# Learned estimates of DFT results for known or invented materials

When Cs2NiF6 (Fm-3m) is calculated with ML-r2SCANh, the ε(0) is 4.53.

When VRaNaO4 (C2) is calculated with ML-r2SCAN, the ε(0) is 10.0.